Values estimated by a neural network for known or invented materials:

| Crystal | Symmetry | System | Functional | Remark | Formation energy with Fermi level in mid gap [eV] |
|---|---|---|---|---|---|
| Li2SiSe2S | Cmc2_1 | Pd interstitial, at the chemical potential limit most favorable to the defect | ML-r²SCAN with HSE06 band edges | further charges may be stable | 1.48 |
| CdS | F-43m | Ag on Cd's site, in the growth that favours it most | ML-r²SCAN with HSE06 band edges | further charges may be stable | 0.70 |